BaZn$_2$GeSi (I4mm, no. 107) | ML-r2SCAN meta-GGA | shear modulus 45.3 GPa